# Estimates from a network trained on simulations for real and hypothetical materials (not simulated directly)

| Compound | Method | Remark | Modulus of elasticity in tension [GPa] |
|---|---|---|---|
| a-Ge0.11Se0.18S0.71 | ML-r2SCAN+rVV10 | a learned potential made the glass | 10.6 |
| amorphous lanthanum aluminum strontium sodium oxynitride (Al/(La+Al+Sr+Na) = 0.18, Sr/(La+Al+Sr+Na) = 0.08, Na/(La+Al+Sr+Na) = 0.07, N/(N+O) = 0.32) | ML-r2SCAN+rVV10 | a learned potential made the glass | 73 |
| amorphous W23Se34Te43 | ML-r2SCAN+rVV10 | a learned potential made the glass | 27.5 |
| Zr0.84Ni0.13Cu0.03 amorphous alloy | ML-DFT-r2SCAN | a learned potential made the glass; the modulus is about 15% above a fully relaxed glass's | 66 |
| a-Sn0.07Ge0.22P0.45S0.26 | ML-r2SCAN+rVV10 | a learned potential made the glass | 38.9 |
| Co0.79Ta0.15B0.06 amorphous alloy | ML-DFT-r2SCAN | a learned potential made the glass; the modulus is about 15% above a fully relaxed glass's | 167 |
| amorphous Sc79B15Zr6 | ML-DFT-r2SCAN | a learned potential made the glass; the modulus is about 15% above a fully relaxed glass's | 58 |
| amorphous Co55Fe22Zr13Si10 | ML-DFT-r2SCAN | a learned potential made the glass; the modulus is about 15% above a fully relaxed glass's | 147 |
| amorphous Co42Al32B20Ga6 | ML-DFT-r2SCAN | a learned potential made the glass; the modulus is about 15% above a fully relaxed glass's | 171 |
| amorphous Al61Mg39 oxynitride with 18% N | ML-r2SCAN+rVV10 | a learned potential made the glass | 148 |
| a-Zr0.34Te0.33Se0.33 | ML-r2SCAN+rVV10 | a learned potential made the glass | 33.2 |
| amorphous silicon boron oxynitride (B/(Si+B) = 0.3, N/(N+O) = 0.11) | ML-r2SCAN+rVV10 | a learned potential made the glass | 62 |